Estimates from a network trained on simulations for real and hypothetical materials (not simulated directly)

Bi₂Ru₂O₇(111)/ScRh₃(111) junction / ML-r2SCAN+rVV10 (remark: this method failed a lab check) / work of separation (WoS): 3.12 J/m2
LaMg₂(111)/BaF₂(110) junction / ML-r2SCAN+rVV10 (remark: this method failed a lab check) / work of separation (WoS): 0.70 J/m2
I-42d CuBSe2(101) on Pnma TiSi(110), fit 3 / ML-r2SCAN+rVV10 (remark: this method failed a lab check) / work of separation (WoS): 1.66 J/m2
I4/mcm Ba3SiO5(001) on R-3m Bi2Te3(0001) / ML-r2SCAN+rVV10 (remark: this method failed a lab check) / work of separation (WoS): 0.53 J/m2
R-3m KDyS2(0001) on Amm2 KNbO3(010), fit 2 / ML-r2SCAN+rVV10 (remark: this method failed a lab check) / work of separation (WoS): 0.35 J/m2
TiAl₃(001)/BaZnOS(011) junction, fit 2 / ML-r2SCAN+rVV10 (remark: this method failed a lab check) / work of separation (WoS): 1.53 J/m2
P63/mmc Ru(10-10) on P42/mnm TiO2(100) / ML-r2SCAN+rVV10 (remark: this method failed a lab check) / work of separation (WoS): 1.55 J/m2
La₂O₂Se(0001)/NbB(111) junction / ML-r2SCAN+rVV10 (remark: this method failed a lab check) / work of separation (WoS): 1.89 J/m2
CuInS₂(110)/tetragonal ZrO₂(101) junction / ML-r2SCAN+rVV10 (remark: this method failed a lab check) / work of separation (WoS): 0.87 J/m2
CaMg₂N₂(0001)/FeAs₂(010) junction / ML-r2SCAN+rVV10 (remark: this method failed a lab check) / work of separation (WoS): 0.73 J/m2
rhombohedral MoS₂(0001)/Ca₂Sn(100) junction / ML-r2SCAN+rVV10 (remark: this method failed a lab check) / work of separation (WoS): 0.75 J/m2
NbIr(110)/Ba₂CaWO₆(112) junction / ML-r2SCAN+rVV10 (remark: this method failed a lab check) / work of separation (WoS): 2.24 J/m2
Pnma NiGe(001) on P63/mmc InSe(0001) / ML-r2SCAN+rVV10 (remark: this method failed a lab check) / work of separation (WoS): 0.43 J/m2
monoclinic BiVO₄(010)/Si(111) junction / ML-r2SCAN+rVV10 (remark: this method failed a lab check) / work of separation (WoS): 2.04 J/m2
ZrN(100)/Ba₃MgNb₂O₉(011̄1) junction / ML-r2SCAN+rVV10 (remark: this method failed a lab check) / work of separation (WoS): 2.05 J/m2
bcc W(110)/CrN(100) junction / ML-r2SCAN+rVV10 (remark: this method failed a lab check) / work of separation (WoS): 3.48 J/m2
P21/m MoTe2(001) on I41/a CaMoO4(001) / ML-r2SCAN+rVV10 (remark: this method failed a lab check) / work of separation (WoS): 0.31 J/m2
P63/mmc PtSb(10-10) on Im-3m Nb(110) / ML-r2SCAN+rVV10 (remark: this method failed a lab check) / work of separation (WoS): 2.89 J/m2
TiAlN₂(001) [rock salt (100)]/CuGaSe₂(101) junction / ML-r2SCAN+rVV10 (remark: this method failed a lab check) / work of separation (WoS): 1.31 J/m2
Ni₃Si(100)/Cu₂CdGeSe₄(001) junction / ML-r2SCAN+rVV10 (remark: this method failed a lab check) / work of separation (WoS): 2.41 J/m2
Na₂S(111)/SrMg₂Sb₂(0001) junction / ML-r2SCAN+rVV10 (remark: this method failed a lab check) / work of separation (WoS): 0.63 J/m2
Pm-3n V3Sn(111) on P4mm BaTiO3(210) / ML-r2SCAN+rVV10 (remark: this method failed a lab check) / work of separation (WoS): 2.61 J/m2
CaO(100)/AuSn(0001) junction / ML-r2SCAN+rVV10 (remark: this method failed a lab check) / work of separation (WoS): 0.89 J/m2
SrSn(111)/hexagonal ZnS(101̄0) [4H polytype] junction / ML-r2SCAN+rVV10 (remark: this method failed a lab check) / work of separation (WoS): 0.88 J/m2
Ca₃Ti₂O₇(100)/TiN(100) junction / ML-r2SCAN+rVV10 (remark: this method failed a lab check) / work of separation (WoS): 1.43 J/m2
Si(100)/LaZn₅(0001) junction / ML-r2SCAN+rVV10 (remark: this method failed a lab check) / work of separation (WoS): 2.59 J/m2
Li₃As(0001)/CuAlTe₂(110) junction / ML-r2SCAN+rVV10 (remark: this method failed a lab check) / work of separation (WoS): 0.64 J/m2
PtSi(011)/CaMoO₄(001) junction / ML-r2SCAN+rVV10 (remark: this method failed a lab check) / work of separation (WoS): 0.85 J/m2
YN(100)/SiSe₂(110) junction / ML-r2SCAN+rVV10 (remark: this method failed a lab check) / work of separation (WoS): 0.35 J/m2
InGaN₂(010) [wurtzite (10-10)]/BaGeO₃(001) junction / ML-r2SCAN+rVV10 (remark: this method failed a lab check) / work of separation (WoS): 1.13 J/m2
Pnma PdSi(011) on Fm-3m PbTe(110), fit 2 / ML-r2SCAN+rVV10 (remark: this method failed a lab check) / work of separation (WoS): 1.00 J/m2
Al₅C₃N(0001)/LaBO₃(101) junction / ML-r2SCAN+rVV10 (remark: this method failed a lab check) / work of separation (WoS): 0.93 J/m2